Estimates, from a fitted model

For each compound: ML-estimated electronic dielectric constant; ML-estimated bandgap [eV]
CdGe2O6 (space group P42/mnm): 3.76, 3.73
BaS0.56Se0.44: 4.54, 3.48
Rb4Zr3Cu2P3Cl11: 4.50, 1.67
Hf0.9Y0.1O1.9 (hafnium yttrium oxide): 4.39, 5.79
KCaCl3 (potassium calcium chloride): 2.53, 7.62
SeF4: 2.45, 5.94
YSrO3 (yttrium strontium oxide): 3.75, 4.25
Hf0.25Y0.75O1.9 (hafnium yttrium oxide): 3.98, 5.01
Dy2Ti2S7: 10.6, 0.79
Sr2SiSe2S2: 4.92, 3.23
Nb2NiS5 (niobium nickel sulfide): 22.7, 0.28
Cd3(OI)2: 4.77, 2.72
AsI4: 6.9, 1.95
V3FeS9: 11.9, 0.65
ZrBr4 (zirconium bromide): 3.77, 3.69
Y0.72VBi0.28O4 (yttrium vanadium bismuth oxide): 4.48, 2.85